Surrogate-model predictions

Within ML-predicted r2SCAN+rVV10, P-6m2 TaN(11-20) on P42/mnm SnO2(100) (remark: this method failed a lab check: work of separation) is found to have a work per unit area to separate the interface into two free surfaces of 3.15 J/m2. Within ML-predicted r2SCAN+rVV10, Fddd TiSi2(010) on Cmcm SnSe(010) (remark: this method failed a lab check: work of separation) is found to have a work per unit area to separate the interface into two free surfaces of 0.97 J/m2. cubic V<sub>3</sub>Si(110) grown on monoclinic MoTe<sub>2</sub>(001) was studied in ML-predicted r2SCAN+rVV10, where its work per unit area to separate the interface into two free surfaces equals 2.2 J/m2. cubic SrS(100) grown on SiC(110) (F-43m) was studied in ML-predicted r2SCAN+rVV10, where its work per unit area to separate the interface into two free surfaces equals 0.71 J/m2. Within ML-predicted r2SCAN+rVV10, Ag(001) on Mo-ended MoB2(0001) (rhombohedral MoB2 structure) (remark: this method has passed no lab check, and failed one on pairs that react) is found to have a reversible work per unit area to separate the interface into two free surfaces of 2.94 J/m2. Within ML-predicted r2SCAN+rVV10, cubic YSe(100) grown on orthorhombic BaZnF<sub>4</sub>(110) (remark: this method failed a lab check: work of separation) is found to have a work per unit area to separate the interface into two free surfaces of 0.85 J/m2. cubic Ir(111) grown on tetragonal LuVO<sub>4</sub>(100) was studied in ML-predicted r2SCAN+rVV10 (remark: this method failed a lab check: work of separation), where its work per unit area to separate the interface into two free surfaces equals 1 J/m2. Within ML-predicted r2SCAN+rVV10, tetragonal TiSb<sub>2</sub>(110) grown on tetragonal SnF<sub>4</sub>(001) (remark: this method failed a lab check: work of separation) is found to have a work per unit area to separate the interface into two free surfaces of 1.34 J/m2. Within ML-predicted r2SCAN+rVV10, P-3m1 SrMg2As2(0001) on Pnma La2TiO5(001) is found to have a work per unit area to separate the interface into two free surfaces of 1.47 J/m2. Within ML-predicted r2SCAN+rVV10, fcc Cu(111) grown on cubic CaO(100) (remark: this method failed a lab check: work of separation) is found to have a work per unit area to separate the interface into two free surfaces of 0.79 J/m2. Within ML-predicted r2SCAN+rVV10, P21/c Co2Al9(001) on I-4 Ni3P(100) is found to have a work per unit area to separate the interface into two free surfaces of 3.54 J/m2. tetragonal Sr<sub>2</sub>TiO<sub>4</sub>(001) grown on orthorhombic BaZnOS(010) was studied in ML-predicted r2SCAN+rVV10, where its work per unit area to separate the interface into two free surfaces equals 0.39 J/m2.